Surrogate-model predictions

ML-estimated r2SCAN+rVV10 predicts that P4/nmm ZrS(001) on Pnma SrNbO3(101) has an interface separation energy of 1.08 J/m2. ML-estimated r2SCAN+rVV10 gives Pd(001) on B-ended MgB2(0001) (aluminium diboride structure) (remark: this method has passed no lab check, and failed one on pairs that react) a work of interfacial separation per unit area of 4.42 J/m2.